- monoclinic SrSi2 (strontium disilicide) (C2/m): ML-r2SCAN stiffness coefficient c66 36 GPa
- monoclinic Ba4CaPt3O12 (C2/m): ML-r2SCAN stiffness coefficient c66 38 GPa
- triclinic BiPSe2S2 (P-1): ML-r2SCAN+rVV10 stiffness coefficient c66 11 GPa
- Zr4Si3Bi5 (P-4m2): ML-r2SCAN stiffness coefficient c66 87 GPa
- Sr3Mg2Ga4 (C2/m): ML-r2SCAN stiffness coefficient c66 30 GPa
- tetragonal Nb5Mo4Rh (P4/mmm): ML-r2SCAN stiffness coefficient c66 55 GPa
- monoclinic SiH5C2AsO3 (Cc): ML-r2SCAN+rVV10 and r2SCAN stiffness coefficient c66 8 GPa
- CrSi3 (I4/mmm): ML-r2SCAN stiffness coefficient c66 183 GPa
- tetragonal ZrAl2Ga4 (I4/mmm): ML-r2SCAN stiffness coefficient c66 67 GPa
- Mn2CuGa (I4/mmm): ML-r2SCAN stiffness coefficient c66 80 GPa
- orthorhombic Sr3In4Pb (Cmcm): ML-r2SCAN stiffness coefficient c66 25 GPa
- MgH4C4O6 (I222): ML-r2SCAN stiffness coefficient c66 33 GPa
- tetragonal MoFeAl6 (P4/mmm): ML-r2SCAN stiffness coefficient c66 127 GPa
- monoclinic Ca3Ni4Mn2 (C2/m): ML-r2SCAN stiffness coefficient c66 34 GPa
- orthorhombic YGa2Fe3Pt2 (Pmmn): ML-r2SCAN stiffness coefficient c66 50 GPa
- Ca8Pd2Au (C2/m): ML-r2SCAN stiffness coefficient c66 15 GPa
- monoclinic Sc4Ni2In5 (P2/m): ML-r2SCAN stiffness coefficient c66 49 GPa
- monoclinic KNbCl6 (potassium hexachloroniobate(V)) (C2/c): ML-r2SCAN+rVV10 stiffness coefficient c66 8 GPa
- tetragonal ZrS (zirconium monosulfide) (I41md): ML-r2SCAN stiffness coefficient c66 130 GPa
- tetragonal Y2NiSb4 (P-4m2): ML-r2SCAN+rVV10 stiffness coefficient c66 53 GPa
- tetragonal La2Rh4CuAl3 (P4/nmm): ML-r2SCAN stiffness coefficient c66 43 GPa
- tetragonal TbAl7Ga3Ni42Hg7 (P4/mmm): ML-r2SCAN stiffness coefficient c66 102 GPa
- Y2Sc5Al4Ir11 (Cmmm): ML-r2SCAN stiffness coefficient c66 92 GPa
- triclinic Cs2AsTe5 (P-1): ML-r2SCAN+rVV10 stiffness coefficient c66 6 GPa
- orthorhombic ScCrSi4Rh2 (Pbcm): ML-r2SCAN stiffness coefficient c66 95 GPa
- Nb5AlIr6 (Immm): ML-r2SCAN stiffness coefficient c66 132 GPa
- CrCoAs2Se (P-4m2): ML-r2SCAN+rVV10 stiffness coefficient c66 53 GPa
- monoclinic PbCaO2 (P21/c): ML-r2SCAN stiffness coefficient c66 27 GPa
- tetragonal MgCd2ZnSe4 (I-4): ML-r2SCAN+rVV10 stiffness coefficient c66 26 GPa
- tetragonal Zr9Sc3V4 (I4/mmm): ML-r2SCAN stiffness coefficient c66 34 GPa
- CaHfPd (P4/nmm): ML-r2SCAN stiffness coefficient c66 36 GPa
- tetragonal LaAg8Zn4 (I4/mmm): ML-r2SCAN stiffness coefficient c66 18 GPa